Surrogate-model predictions for known or invented materials (not first-principles results)

Crystal & Space group & System & Theory & Result \\
\hline
Pa$_{2}$GaBi$_{4}$BO$_{14}$ & #74 & temperature: 300 K & ML-DFT-r2SCAN & thermal-conductivity-weighted median phonon group velocity 1.90 km s⁻¹ \\
Zr$_{7}$Ti$_{2}$AgBiSb$_{2}$ & #2 & - & ML-DFT-r2SCAN & solar absorptance of an opaque sample 44.8 % \\